Estimates from a network trained on simulations (not simulated directly):

- KLi₄Np₂Ag₃O₁₂ [No. 147]: ML-r²SCAN+rVV10 shifted to the HSE06 gap direct absorption onset at α = 1 μm⁻¹ 2.4 eV
- La₂Hf₂O₅Te₂ [No. 139]: ML-r²SCAN shifted to the HSE06 gap + SOC direct absorption onset at α = 1 μm⁻¹ 2.2 eV
- NaRaH₃ [No. 221]: ML-r²SCAN shifted to the HSE06 gap direct absorption onset at α = 1 μm⁻¹ 4.1 eV
- Ba2SrO3 [Immm]: ML-r²SCAN shifted to the HSE06 gap direct absorption onset at α = 1 μm⁻¹ 3.8 eV
- ZnSbF₅ [No. 9]: ML-r²SCAN shifted to the HSE06 gap direct absorption onset at α = 1 μm⁻¹ 5.9 eV
- VIn₅AgBi₂Te₁₂ [No. 1]: ML-r²SCAN+rVV10 shifted to the HSE06 gap direct absorption onset at α = 1 μm⁻¹ 1.3 eV
- Rb₂ScGaBr₆ [No. 148]: ML-r²SCAN+rVV10 shifted to the HSE06 gap direct absorption onset at α = 1 μm⁻¹ 3.4 eV
- CsLiUF₈ [No. 82]: ML-r²SCAN shifted to the HSE06 gap direct absorption onset at α = 1 μm⁻¹ 4.7 eV
- NaZrTlPbS₄ [No. 15]: ML-r²SCAN+rVV10 shifted to the HSE06 gap direct absorption onset at α = 1 μm⁻¹ 2.3 eV
- LiCeSnHSe₄ [No. 65]: ML-r²SCAN shifted to the HSE06 gap direct absorption onset at α = 1 μm⁻¹ 1.3 eV
- Cs₂Dy₆US₂O₁₁ [No. 11]: ML-r²SCAN+rVV10 shifted to the HSE06 gap direct absorption onset at α = 1 μm⁻¹ 3.1 eV
- NaCoHfS₃ [No. 11]: ML-r²SCAN shifted to the HSE06 gap direct absorption onset at α = 1 μm⁻¹ 1.4 eV